These calculated values have been blurred a little, so none is exact

Formula & Symmetry & Case & Theory & Remark & Result \\
\hline
polar orthorhombic HfO2 & - & La in place of one Hf atom paired with N substituting for O & approximate HSE06 & - & neutral-state association energy 1.48 eV \\
alpha-Al2O3 & R-3c & Ca on Al's site next to Mg on Al's site & approximate HSE06 & the host may rearrange around Ca_Al–Mg_Al(+2); the host may rearrange around Ca_Al–Mg_Al(+1) & transition level above valence band (+2/+1) 0.86 eV \\